Values estimated by a neural network for possibly hypothetical materials (not first-principles results)

With ML-r²SCAN, we obtain for intermetallic Ca2PdZn4Ga3 [P-4m2, #115] a r.m.s. Fermi speed of 7.1 ×10⁵ m/s.
Calculations on MgAu2Hf [P4/mmm] with ML-r²SCAN yield a r.m.s. Fermi speed of 8 ×10⁵ m/s.
Calculations on manganese gold silicide (MnAu6Si) [C2/m, #12] with ML-r²SCAN yield a r.m.s. Fermi speed of 7.9 ×10⁵ m/s.
With ML-r²SCAN, we obtain for intermetallic ScCu6Mg [I4/mmm, #139] a r.m.s. Fermi speed of 6.3 ×10⁵ m/s.
With ML-r²SCAN, we obtain for NaCd11Ag9Pd6O3 [I4mm] a r.m.s. Fermi speed of 7.4 ×10⁵ m/s.
With ML-r²SCAN, we obtain for Ag2PO4 [P-1] a r.m.s. Fermi speed of 1.4 ×10⁵ m/s.
Calculations on Cu3Ti9ScHf3C4 [Pm-3m, #221] with ML-r²SCAN yield a r.m.s. Fermi speed of 2.1 ×10⁵ m/s.
Calculations on Y4CdS2 [Cmcm] with ML-r²SCAN yield a r.m.s. Fermi speed of 3.1 ×10⁵ m/s.
With ML-r²SCAN, we obtain for intermetallic Mg4TiPd5 [P4/mmm, #123] a r.m.s. Fermi speed of 5.4 ×10⁵ m/s.
With ML-r²SCAN, we obtain for intermetallic V3Mn4Al [Pmmm, #47] a r.m.s. Fermi speed of 4.2 ×10⁵ m/s.
With ML-r²SCAN, we obtain for Y12Ta6Pd [Cmce] a r.m.s. Fermi speed of 1.8 ×10⁵ m/s.
With ML-r²SCAN, we obtain for Mg4Zr2Zn3 [C2/m] a r.m.s. Fermi speed of 4.3 ×10⁵ m/s.